# Neural-network predictions for materials that may not exist

[ML-HSE06 on a learned potential's paths] Cd3SeS2 (Cc, No. 9), S_{i} migration, path: the easiest: Em = 0.50 eV
[ML-HSE06 on a learned potential's paths] Nd3Si2S8Br (C2/c), Br migration by the vacancy mechanism, charge: -1, path: the easiest: Em = 1.59 eV
[ML-r2SCAN on a learned potential's paths] ZnNa2GeO4 (Pc, No. 7), germanium vacancy hopping, ion charge: 2, path: the easiest: Em = 1.62 eV
[ML-r2SCAN on a learned potential's paths] intermetallic Nb3Ta (Pm-3n, No. 223), niobium vacancy hopping, path: the easiest: Em = 0.44 eV